Er4Cu3Ir in Pmm2; ML-r2SCAN; room-temperature resistivity 39.4 μΩ-cm
In$_{0.25}$Al$_{0.1875}$Ga$_{0.5625}$P/In$_{0.6875}$Ga$_{0.3125}$P interface, (001) orientation, at the in-plane lattice constant of In$_{0.75}$Al$_{0.25}$As; ML-HSE06 + spin-orbit coupling (remark: this method failed a lab check); ΔE$_{v}$ (In$_{0.25}$Al$_{0.1875}$Ga$_{0.5625}$P relative to In$_{0.6875}$Ga$_{0.3125}$P) 0.09 eV
Lu$_{5}$Se$_{6}$ in P$\bar{3}$m1, #164, neutral $\mathrm{Vac_{Se}}$ center, under selenium-rich conditions; ML-r2SCAN+rVV10; formation enthalpy 4.55 eV
ScCu2Ga on GaAs(001); ML-r2SCAN; interfacial energy per unit area (γ$_{int}$) 0.11 J m-2
AgCuS (110) (Cmcm)/V$_{2}$O$_{5}$ (001) (P2$_{1}$/m) interface; ML-r2SCAN+rVV10 (remark: this method failed a lab check); interface separation energy 0.58 J m-2
Th2Zr3Ga10O25 in Cmcm; ML-r2SCAN; m$_{h}$* 4.3 m_0
monolayer WSi$_{2}$N$_{4}$ on a VSe$_{2}$ electrode; ML-r2SCAN+rVV10 with HSE06 band edges (remark: this method failed a lab check); barrier height Φ$_{Bn}$ 2.17 eV
face-centered cubic elemental rhodium, Au in dilute solid solution; ML-r2SCAN; solution enthalpy referenced to the pure solute element 0.79 eV
Mn$_{2}$B$_{2}$O$_{7}$ in Fd$\bar{3}$m, #227, (311) face; ML-r2SCAN; ionization energy 7.03 eV
non-crystalline C-Si (42 at.% Si, balance C, 2.208 g/cm3); ML-r2SCAN+rVV10 (remark: a learned potential made the glass); energy of formation ΔE$_{f}$ 0.46 eV per atom
Ca4Sn3Ge2I6 in R-3, (01-15) surface; ML-r2SCAN+rVV10; ionization energy 4.32 eV
non-crystalline ZnInO$_{x}$ (Zn:In = 61:39); ML-r2SCAN (remark: a learned potential made the glass); static relative permittivity ε$_{r}$ 14.1
W (110) on top of corundum-type In$_{2}$O$_{3}$ (01$\bar{1}$2); ML-r2SCAN+rVV10 with HSE06 band edges; barrier height Φ$_{Bn}$ -0.62 eV
non-crystalline indium oxynitride (InO$_{1.018}$N$_{0.321}$); ML-r2SCAN with HSE06's shift (remark: a learned potential made the glass; this method failed a lab check); estimated Tauc gap energy E$_{T}$ 1.69 eV
Ni$_{2}$La$_{5}$Si$_{3}$ in P6$_{3}$/m, #176; ML-r2SCAN; Drude plasma frequency 1.59 eV
amorphous Al65Fe28La7 oxide; ML-r2SCAN with HSE06's shift (remark: a learned potential made the glass; this method failed a lab check); estimated Tauc gap energy E$_{T}$ 4.43 eV
AgAsTeO6 in P-31c, Sr on Ag's site; ML-HSE06 (remark: further charges may be stable); E(0/1+) - E$_{VBM}$ 2.13 eV
two-layer YOCl slab; ML-r2SCAN+rVV10 (remark: this method failed a lab check); separation work 0.266 J m-2
NpInSr$_{2}$O$_{6}$ in Fm$\bar{3}$m, #225, pair of In_Np and Np_In antisite defects, charge: 0; ML-r2SCAN; formation energy of a pair of neighbouring anti-site defects 1.16 eV
W$_{2}$LaTlO$_{8}$ in P$\bar{1}$, #2; ML-HSE06; ε$_{∞}$ 4.00
Ru with Sn in solid solution (750 K); ML-r2SCAN; intergranular segregation free energy -0.69 eV
YbIr on AlP (001); ML-r2SCAN with HSE06 band edges (remark: this method failed a lab check); barrier height Φ$_{Bn}$ 0.40 eV
MgCdZn2S4 in I-42m, (100) surface; ML-r2SCAN+rVV10; ionization energy 6.51 eV
Ag$_{4}$Tl$_{5}$Te$_{4}$ in I4/m, #87; ML-r2SCAN+rVV10; estimated bandgap 0.00 eV